Estimates for ideal, clean interfaces

Compound; Method; Remark; Work of separation [J m⁻²]
TmIn3(110) covered by LaMg2(100); surrogate r2SCAN+rVV10; -; 2.06
SrMg2Sb2(0001) covered by RbPrSe2(10-11); surrogate r2SCAN+rVV10; -; 0.41
Li3P(0001) covered by V3B4(001); surrogate r2SCAN+rVV10; this method failed a lab check: work of separation; 1.64
ZnRh2O4(110) covered by zinc-blende BN(110); surrogate r2SCAN+rVV10; -; 1.8
I4/mmm ZrH2(112) on Pbca ZnSb(010); surrogate r2SCAN+rVV10; this method failed a lab check: work of separation; 1.55
BaCl2(100) covered by TlI(001); surrogate r2SCAN+rVV10; -; 0.44
RbLaS2(0001) covered by Cu(110); surrogate r2SCAN+rVV10; this method failed a lab check: work of separation; 0.32
I-4 ZnAl2Se4(100) on Pbca ZnSb(100); surrogate r2SCAN+rVV10; -; 0.3
Pt(100) covered by TaNi3(010); surrogate r2SCAN+rVV10; -; 5.24
Sr2TiO4(001)–RuAl(110) interface; surrogate r2SCAN+rVV10; this method failed a lab check: a work of adhesion's change between two substrates; 0.98
P63/mmc Ti(10-10) on P42/mnm TaO2(100); surrogate r2SCAN+rVV10; -; 3.91
TlErS2(0001) covered by Fe3Al(100); surrogate r2SCAN+rVV10; this method failed a lab check: work of separation; 0.85
ZnAl2O4(110) covered by Nb(110); surrogate r2SCAN+rVV10; this method failed a lab check: work of separation; 2.36
Ge(110) covered by LaCuO2(11-20); surrogate r2SCAN+rVV10; -; 0.89
WSi2(110) covered by PtSb(10-11); surrogate r2SCAN+rVV10; -; 2.78
Nb3Sn(100) covered by SrRuO3(010); surrogate r2SCAN+rVV10; -; 4.32
InN(11-20) covered by ZnGa2Te4(100); surrogate r2SCAN+rVV10; -; 0.54
LiYF4(101)–Sr(001) interface; surrogate r2SCAN+rVV10; this method failed a lab check: a work of adhesion's change between two substrates; 0.49
I-42m Cu2ZnSiTe4(110) on Fm-3m PbSe(110); surrogate r2SCAN+rVV10; -; 0.62
MnAl(001) covered by HoTe(100); surrogate r2SCAN+rVV10; -; 1.95
t-ZrO2(100) covered by Sr3GeO(100); surrogate r2SCAN+rVV10; -; 1.16
Co2MnGa(110) covered by TaB(010); surrogate r2SCAN+rVV10; -; 4.97
Fm-3m Co(110) on Fm-3m YB12(110); surrogate r2SCAN+rVV10; -; 4.66
Pnnm CrB4(001) on Fm-3m Pt(100); surrogate r2SCAN+rVV10; -; 5.03
B6O(10-11) covered by Ti2GaN(0001); surrogate r2SCAN+rVV10; this method failed a lab check: work of separation; 5.43
F-43m AgI(111)A on Fm-3m Na2S(111); surrogate r2SCAN+rVV10; -; 0.61
SrCaGe(001) covered by GaF3(0001); surrogate r2SCAN+rVV10; -; 2.72
zinc-blende BN(110) covered by CoSi2(111); surrogate r2SCAN+rVV10; this method failed a lab check: work of separation; 1.08
V2GaC(0001) covered by NbAs(001); surrogate r2SCAN+rVV10; -; 4.68
K2Se3(110) covered by Ru7B3(0001); surrogate r2SCAN+rVV10; this method failed a lab check: work of separation; 2.69
Hf(0001) on TiO2-ended SrTiO3(001) (cubic perovskite structure); surrogate r2SCAN+rVV10; this method failed a lab check: a work of adhesion's change between two substrates; 2.84
P6/mmm YCo5(11-21) on Pnnm RuAs2(101); surrogate r2SCAN+rVV10; this method failed a lab check: work of separation; 3.36